These calculated values have been blurred a little, so none is exact.

[approximate r²SCAN with HSE06 band edges] The φBp for GaN (000-1) covered by TiSb (remark: this method failed its lab check) is 3.6 eV.
Applied to crystalline Zr3WN4 on an Al2O3 substrate, with 7 interfacial O atoms per nm² (remark: a learned potential made the glass; doubtful), approximate r²SCAN with HSE06 band edges gives the φBp as about 3.04 eV.
Note that the approximate r²SCAN with hybrid band edges hole barrier height for amorphous La0.8Al0.2O1.5 on InGaAs2 (remark: a learned potential made the glass; this method failed its lab check) is about 1.85 eV.
For crystalline WZrN2 on a HfO2 substrate, with 7 interfacial O atoms per nm² (remark: a learned potential made the glass; doubtful), we find the approximate r²SCAN with HSE06 band edges φBp to be 3.5 eV.
Modelling ZrGa2 on SiGe(110) (remark: this method failed its lab check) with approximate r²SCAN with HSE06 band edges, one finds that the φBp is about 1.0 eV.
As for ScP on AlGaN2(10-10) (remark: this method failed its lab check), the φBp with approximate r²SCAN with HSE06 band edges comes out at about 2.45 eV.
Turning to the La0.8Zr0.2O1.16N0.29/4H-SiC insulator-semiconductor interface (remark: a learned potential made the glass), the approximate r²SCAN with hybrid band edges hole barrier height amounts to 0.71 eV.
The approximate r²SCAN+rVV10 with HSE06 band edges functional places the φBp for P63/mmc NiAs(10-11) on Cmc21 ZrGeTe4(010) (remark: this method failed a lab check: a barrier's change between two metals on one substrate) at about 0.04 eV.
In this work, the hole barrier height for amorphous Si0.7Y0.3O1.85 on InAlAs2 (remark: a learned potential made the glass; this method failed its lab check) at the approximate r²SCAN with hybrid band edges level is 3.97 eV.
The approximate r²SCAN with HSE06 band edges data give the φBp for InAlP2 (110) covered by Ga (remark: this method failed a lab check: a barrier's change between two contacts on one III–V crystal; this method failed a lab check: a barrier's change between two nitrides or other such compounds on Si or Ge) as about 1.12 eV.
Approximate r²SCAN with HSE06 band edges φBp for Ba on CdSe(000-1) (remark: this method failed a lab check: a barrier's change between two contacts on one III–V crystal; this method failed a lab check: a barrier's change between two nitrides or other such compounds on Si or Ge): about 2.19 eV.
Evaluating the φBp for CdZnTe2 (001) covered by Ni2Si (remark: this method failed a lab check: a barrier's change between two contacts on one III–V crystal; this method failed a lab check: a barrier's change between two nitrides or other such compounds on Si or Ge) with approximate r²SCAN with HSE06 band edges gives about 0.09 eV.
What does approximate r²SCAN+rVV10 with HSE06 band edges give for the φBp of P4/mmm FePt(001) on I-4 ZnGa2Se4(100) (remark: this method failed a lab check: a barrier's change between two metals on one substrate)? about 0.8 eV.
For AlGaN2 (10-10) covered by TaNi2 (remark: this method failed its lab check), the φBp expected from approximate r²SCAN with HSE06 band edges is 3.27 eV.
